crystal, symmetry, system, method, lattice thermal conductivity at a grain size of 100 nm [W/mK]
Sr7Mo(BO3)6, P-1, at 300 K, ML-r2SCAN+U, 1.30
Ti2BeMgO6, P21/c, at 300 K, ML-r2SCAN+U, 5.4
Ba2Ca4Sc2Bi8O21, P1, at 300 K, ML-DFT-r2SCAN, 1.07
ScSnO2F, P4mm, at 300 K, ML-DFT-r2SCAN, 4.14
HfTiSiO6, P21212, at 300 K, ML-DFT-r2SCAN, 4.26
titanium oxybromide, Pmmn, at 300 K, ML-r2SCAN+U+rVV10, 6.1
In5P3S3, Pmm2, at 300 K, ML-r2SCAN+rVV10, 3.44
Pr2SiO4(CN2), P-1, at 300 K, ML-DFT-r2SCAN, 1.94
Er3NiAlS7, P63, at 300 K, ML-DFT-r2SCAN, 1.22
Ca5Mn4O9, Cm, at 300 K, ML-r2SCAN+U, 2.80
AgCrZrS4, P2/m, at 300 K, ML-DFT-r2SCAN, 1.29
barium fluoride, P3121, at 300 K, ML-DFT-r2SCAN, 1.45
Sr3Cu2O4Cl2, I4/mmm, at 300 K, ML-DFT-r2SCAN, 3.40
Al5As3S3, Pmm2, at 300 K, ML-r2SCAN+rVV10, 9.1
BaAl2Te4, P4/nbm, at 300 K, ML-r2SCAN+rVV10, 1.54
Ba4CoAsO8, Cmmm, at 300 K, ML-r2SCAN+U, 2.59
LiNdTi2O6, Pmc21, at 300 K, ML-DFT-r2SCAN, 3.00
HAs2, P21/m, at 300 K, ML-DFT-r2SCAN, 2.45
GaTaF6, P2/c, at 300 K, ML-DFT-r2SCAN, 0.57
BaAgScS3, P21/m, at 300 K, ML-r2SCAN+rVV10, 1.17
Tm4Br3ClO4, P4/nmm, at 300 K, ML-r2SCAN+rVV10, 3.26
KCdP, P4/nmm, at 300 K, ML-r2SCAN+rVV10, 1.98
HgZnF6, P21/c, at 300 K, ML-r2SCAN+U, 2.22
Al2(CN2)3, C2/m, at 300 K, ML-DFT-r2SCAN, 11.6
AcVF4, R3, at 300 K, ML-r2SCAN+U, 1.80
ordered Ba0.5Ca0.5S, P4/nmm, at 300 K, ML-r2SCAN+rVV10, 3.01
FeTi5Sn2O16, Pmmm, at 300 K, ML-r2SCAN+U, 4.4
FeTa2O6, P42/mnm, at 300 K, ML-r2SCAN+U, 4.4
Bi2Te2Pb3S7, P-6m2, at 300 K, ML-r2SCAN+rVV10, 0.73
Ti3Pt4In4, I-42m, at 300 K, ML-DFT-r2SCAN, 2.67
KNaTe, Pnma, at 300 K, ML-r2SCAN+rVV10, 1.11
BaTiGe3O9, P63mc, at 300 K, ML-DFT-r2SCAN, 2.12